* KBa3Al2CuF15 in Pmn21: ML-HSE estimated E_gap 4.89 eV